Predictions of a model fitted to DFT:

ML-DFT-r2SCAN predicts that the interface between V3Pd and cadmium sulfide (10-10) has an interfacial energy of 0.46 J/m². ML-DFT-r2SCAN gives a (10-14) slab of BaZrRh2O6 (R-3c) a γ_surf of 1.26 J/m².